ML estimates for materials that may not exist (not calculations):

At the ML-r2SCAN+rVV10 level, amorphous tungsten-antimony-selenium (16 at.% W, 10 at.% Sb and 74 at.% Se) (remark: a learned potential made the glass) shows a formation energy per atom (E_form) of -0.27 eV atom⁻¹.
At the ML-r2SCAN meta-GGA level, Ca₃O₆ScTb (R3̄c) (temp. 300 K) shows an isotopically pure lattice thermal conductivity of 2.47 W m⁻¹ K⁻¹.